Rough figures, taken from calculations and perturbed at random.

The approximate r²SCAN number for the migration barrier (in all three dimensions) of Ti_i migration in bixbyite yttrium oxide (+4 charge state) (remark: r2SCAN's barrier changed by -0.51 eV from the smaller supercell to the larger, so it may not be converged in the cell's size) is 1.36 eV.
With exchange and correlation described by approximate HSE, the binding energy (positive if they attract) (Ge_Si(0) + N_Si(0) → Ge_Si–N_Si(0)) for Ge on Si's site next to N on Si's site in diamond cubic Si (Fd-3m) is about 0.42 eV.
Applied to a complex of an In substitutional on Hf and interstitial H in m-hafnium oxide, approximate r²SCAN gives the metastable transition level above valence band (0/-1) as about 4.62 eV.
Entry for a complex of a Re substitutional on W and interstitial H in 2H-tungsten diselenide (remark: the donor level of Re_W is probably too deep): approximate HSE binding energy (positive if they attract) (between neutral defects) = about 0.9 eV.
